Surrogate-model predictions

Q: What does ML-predicted HSE give for the W–Nb complex (W_In–Nb_Ga) in InGaZnO4 (space group P2/m, #10) (long-range-ordered alloy)?
A: The binding energy of the complex (neutral pair from neutral constituents, positive if bound) is -0.29 eV.

Q: What does ML-HSE give for the Cr–W complex (Cr_i–W_Hf) in monoclinic HfO2 (space group P21/c, #14)?
A: The binding energy of the complex (W_Hf^{×} + Cr_i′ → (W_Hf–Cr_i)′, positive if bound) is 0.94 eV.

Task: estimate the ML-HSE result for the Si–Ge complex (Si_Sc–Ge_Sc) in cubic Sc2O3.
Answer: binding energy of the complex (Ge_Sc′′′ + Si_Sc′ → (Ge_Sc–Si_Sc)′′′′, positive if bound) 0.33 eV

Q: What does estimated HSE give for the Zn–W complex (Zn_Ti–W_Sr) in tetragonal SrTiO3?
A: The binding energy of the complex (W_Sr^{••••} + Zn_Ti′ → (W_Sr–Zn_Ti)^{•••}, positive if bound) is 0.42 eV.

Q: What does ML-estimated HSE give for a vanadium interstitial defect adjacent to Ba incorporated on the Ga sublattice in α-GaN?
A: The binding energy of the complex (Ba_Ga′ + vanadium_i^{••} → (Ba_Ga–vanadium_i)^{•}, positive if bound) is 1.43 eV.

Task: estimate the ML-HSE result for the N–vacancy complex (N_i–V_S) in 2H-MoS2.
Answer: binding energy of the complex (V_S′ + N_i^{×} → (V_S–N_i)′, positive if bound) 2.22 eV

Q: What does ML-HSE give for the Ta–Ge complex (Ta_Hf–Ge_Hf) in ordered Hf0.5Zr0.5O2 (space group Pc, #7) (long-range-ordered alloy)?
A: The binding energy of the complex (Ge_Hf′′ + Ta_Hf^{•} → (Ge_Hf–Ta_Hf)′, positive if bound) is 0.46 eV.

Q: What does ML-HSE give for S on O's site next to interstitial Cu in beta-Ga2O3 (space group C2/m)?
A: The binding energy of the complex (E_F at the CBM, positive if bound) is 0.43 eV.

Q: What does ML-HSE give for interstitial Be next to interstitial Cu in CaF2 (space group Fm-3m)?
A: The binding energy of the complex (Be_i^{••} + Cu_i^{••} → (Be_i–Cu_i)^{••••}, positive if bound) is -1.27 eV.

Task: estimate the ML-HSE result for the Ca–As complex (Ca_Ce–As_Ce) in fluorite CeO2.
Answer: binding energy of the complex (As_Ce^{•} + Ca_Ce′′ → (As_Ce–Ca_Ce)′, positive if bound) 0.62 eV

Task: estimate the ML-HSE result for the O–O complex (O_i–O_i) in diamond cubic Si (space group Fd-3m, #227).
Answer: binding energy of the complex (neutral pair from neutral constituents, positive if bound) 0.64 eV

Q: What does estimated HSE give for the S–Nb complex (S_As–Nb_Ga) in CuAu-I ordered In0.5Ga0.5As (long-range-ordered alloy)?
A: The binding energy of the complex (E_F at midgap, positive if bound) is 0.23 eV.